These calculated values have been blurred a little, so none is exact

formula; symmetry; case; theory; remark; result
AlN; P63mc; -1 state of interstitial Cl atoms, wurtzite; approximate HSE06; r2SCAN's barrier changed by +0.32 eV from the smaller supercell to the larger, so it may not be converged in the cell's size; activation energy for migration (within the (0 0 1) plane) 1.54 eV
monoclinic HfO2; P21/c; single N atom replacing O in the first coordination shell of Nb substituting for Hf; approximate HSE06; -; binding energy (Fermi level at the conduction band's bottom) -0.09 eV
β-Ga2O3; -; interstitial Ga atom paired with the S-on-O substitution at nearest-neighbour distance; approximate HSE06; S_O–Ga_i(+5) may not be converged; energy released by the reaction S_O(+2) + Ga_i(+3) → S_O–Ga_i(+5) -0.92 eV
3C-SiC; -; diffusing Ar interstitials, q = 0; approximate r2SCAN; -; activation energy for migration (in all three dimensions) 2.21 eV
β-Si3N4; -; Hf occupying one Si site and an empty N lattice site side by side; approximate HSE06; -; fixed-charge binding energy (q = +1) 1.58 eV
bulk hexagonal BN; -; interstitial H atom adjacent to the B vacancy; approximate HSE06; v_B can rearrange into a lower defect; binding energy associated with v_B(-1) + H_i(-1) → v_B–H_i(-2) 4.17 eV
anatase TiO2; I41/amd; Al on Ti's site next to Nb on Ti's site; approximate HSE06; -; binding energy (positive if they attract) (Fermi level at mid-gap) 0.18 eV
germanium; -; 1NN complex of a vacancy on the Ge sublattice with the Sb-on-Ge substitution; approximate HSE06; -; -1/-2 level relative to the VBM 0.38 eV
monoclinic ZrO2; -; Al-on-Zr substitution directly beside Hf at a site normally held by Zr; approximate HSE06; the host may rearrange around Al_Zr–Hf_Zr(+1); transition level above valence band (+1/0) 0.72 eV
bixbyite In2O3; Ia-3; N on O's site; approximate HSE06; -; +3/+2 level relative to the VBM 1.51 eV
α-Al2O3; -; carbon on the oxygen site next to a zinc atom occupying an aluminum site; approximate HSE06; "C_O–Zn_Al(-2) is lower with its parts further apart; C_O–Zn_Al(-3) has rearranged away from the named sites"; depth of the -2/-3 level below the CBM 3.23 eV
GaP; F-43m; Ga-site Zn with an adjacent Ga vacancy [-4], zinc-blende; approximate r2SCAN; The guest and the vacancy have formal charges of one sign, so they may repel, and be kept together only by the definition; migration energy (in all three dimensions) 1.77 eV